Estimated by a model fitted to DFT

Task: estimate the surrogate r2SCAN+rVV10 result for SrRuO₃(010) on top of TlBr(110) (remark: this method failed a lab check: work of separation).
Answer: W_sep 0.71 J m-2

Task: estimate the surrogate r2SCAN+rVV10 result for Fm-3m Cu(110) on Immm Sr2PdO3(001) (remark: this method failed a lab check: work of separation).
Answer: W_sep 1.38 J m-2

Q: What does surrogate r2SCAN+rVV10 give for Co₂AlSi₂(01-11) on top of NbC(100)?
A: The W_sep is 2.01 J m-2.

Task: estimate the surrogate r2SCAN+rVV10 result for Pm-3m TiTc(110) on Fd-3m Ti2C(100).
Answer: W_sep 4.02 J m-2

Q: What does surrogate r2SCAN+rVV10 give for Co(0001) on N-ended Ti3AlN(111) (antiperovskite structure) (remark: this method has passed no lab check, and failed one on pairs that react)?
A: The W_sep is 3.69 J m-2.

Task: estimate the surrogate r2SCAN+rVV10 result for PtS(110) on top of Ca₃PN(100).
Answer: W_sep 1.83 J m-2

Task: estimate the surrogate r2SCAN+rVV10 result for R-3m PdCoO2(01-12) on P-43m Cu3TaTe4(110) (remark: this method failed a lab check: work of separation).
Answer: W_sep 0.89 J m-2

Q: What does surrogate r2SCAN+rVV10 give for Mo₃B₂(100) on top of LiZn(100)?
A: The W_sep is 3.15 J m-2.

Task: estimate the surrogate r2SCAN+rVV10 result for MgB₄(001) on top of SrCuAs(10-10).
Answer: W_sep 1.35 J m-2

Q: What does surrogate r2SCAN+rVV10 give for SrCuAs(10-10) on top of BaZnF₄(010)?
A: The W_sep is 0.43 J m-2.

Q: What does surrogate r2SCAN+rVV10 give for Pm-3m RuAl(110) on Fm-3m ZrO2(111) (remark: this method failed a lab check: work of separation)?
A: The W_sep is 1.52 J m-2.

Task: estimate the surrogate r2SCAN+rVV10 result for Im-3m Ra(100) on C2/m Al2O3(100) (remark: this method failed a lab check: work of separation).
Answer: W_sep 0.41 J m-2

Task: estimate the surrogate r2SCAN+rVV10 result for I4/mcm Mo5Si3(110) on P4/mmm CuAu(101).
Answer: W_sep 3.16 J m-2

Task: estimate the surrogate r2SCAN+rVV10 result for a film of Ag(001) on Pd₂Si(10−11) (Fe2P structure) (remark: this method has passed no lab check, and failed one on pairs that react).
Answer: W_sep 2.15 J m-2

Task: estimate the surrogate r2SCAN+rVV10 result for MgPd(110) on top of ScB₁₂(110).
Answer: W_sep 3.11 J m-2

Task: estimate the surrogate r2SCAN+rVV10 result for MgGeN₂(010) on top of Cs₂PtC₂(10-10).
Answer: W_sep 0.51 J m-2